# Values estimated by a neural network

Formula & Symmetry & System & Functional & Remark & Result \\
\hline
Bi2CdS4 & P21212 & (010) surface, from the bulk band edges & ML-r2SCAN+rVV10 & - & E_vac − E_VBM 6.09 eV \\
BaIn2O4 & C2 & - & ML-r2SCAN+rVV10 & - & static k value 12.8 \\
orthorhombic Sr₃Ni₂As₃ & #63 & - & ML-r2SCAN+rVV10 & - & ωp 2.16 eV \\
tetragonal ZrNbGa & #129 & - & ML-r²SCAN & - & ωp 4.57 eV \\
rhombohedral indium monosulfide (InS) & #166 & - & ML-r2SCAN+D4 & - & direction-averaged phonon thermal conductivity of the isotopically pure crystal at 300 K from the Boltzmann transport equation with r2SCAN 10.6 W/m-K \\
monoclinic Mn₃GeP₄ (001) surface & #8 & - & ML-r²SCAN & - & workfunction 4.96 eV \\
Ca6Sc2O & P21/c & (211) surface & ML-r²SCAN & - & workfunction 2.85 eV \\
SiO₂–La₂O₃–Y₂O₃ glass (60.1 mol% SiO₂, 28 mol% La₂O₃, 11.9 mol% Y₂O₃) & - & - & ML-HSE06 & a learned potential made the glass & estimated bandgap energy with band tails included 5.65 eV \\